Machine-learning estimates for materials that may not exist.

1. amorphous Zn₀.₄₆Zr₀.₂₆Sn₀.₂₃Mg₀.₀₅O₁.₄₉: ML-r²SCAN+rVV10 (remark: a learned potential made the glass) formation energy E_f -2.32 eV/atom
2. amorphous Hf₀.₅₂Ti₀.₄₁Al₀.₀₇O₁.₉₆₅: ML-r²SCAN+rVV10 (remark: a learned potential made the glass) formation energy E_f -3.53 eV/atom
3. amorphous Al₀.₈₄Si₀.₁₂Ba₀.₀₄O₁.₅₄: ML-r²SCAN+rVV10 (remark: a learned potential made the glass) formation energy E_f -3.19 eV/atom
4. amorphous In₀.₄₈Ga₀.₂Si₀.₁₈Sn₀.₁₄O₁.₆₆: ML-r²SCAN+rVV10 (remark: a learned potential made the glass) formation energy E_f -2.05 eV/atom
5. amorphous aluminum boron oxynitride (B/(Al+B) = 0.2, N/(N+O) = 0.46): ML-r²SCAN+rVV10 (remark: a learned potential made the glass) formation energy E_f -2.19 eV/atom
6. Fe–Nb–B glass (60 at.% Fe, 20 at.% Nb and 20 at.% B): ML-r2SCAN (remark: a learned potential made the glass) formation energy E_f 0.02 eV/atom
7. amorphous Ga₀.₁₆Ge₀.₃₈Sb₀.₁₅Te₀.₃₁: ML-r²SCAN+rVV10 (remark: a learned potential made the glass) formation energy E_f 0.01 eV/atom
8. amorphous Sn₀.₅₄Al₀.₃₂Zn₀.₁₄O₁.₇: ML-r²SCAN+rVV10 (remark: a learned potential made the glass) formation energy E_f -2.15 eV/atom
9. amorphous Zr73Sr16Al11 oxide: ML-r²SCAN+rVV10 (remark: a learned potential made the glass) formation energy E_f -3.58 eV/atom
10. amorphous Te₀.₆₂Si₀.₂₉Lu₀.₀₉O₁.₉₅₅: ML-r²SCAN+rVV10 (remark: a learned potential made the glass) formation energy E_f -1.83 eV/atom
11. amorphous Ba77B23 oxide: ML-r²SCAN+rVV10 (remark: a learned potential made the glass) formation energy E_f -2.90 eV/atom
12. amorphous B₀.₅Ge₀.₃₈Na₀.₁₂O₁.₅₇: ML-r²SCAN+rVV10 (remark: a learned potential made the glass) formation energy E_f -2.15 eV/atom
13. amorphous Al₀.₃₁Te₀.₂₁Se₀.₃₉S₀.₀₉: ML-r²SCAN+rVV10 (remark: a learned potential made the glass) formation energy E_f -0.62 eV/atom
14. amorphous Zr42Lu32Pb15Al11 oxide: ML-r²SCAN+rVV10 (remark: a learned potential made the glass) formation energy E_f -3.39 eV/atom
15. amorphous Si₀.₄₅B₀.₃₂Ba₀.₂₃O₁.₆₁: ML-r²SCAN+rVV10 (remark: a learned potential made the glass) formation energy E_f -2.95 eV/atom
16. amorphous Fe72W28 oxide: ML-r²SCAN+rVV10 (remark: a learned potential made the glass) formation energy E_f -2.12 eV/atom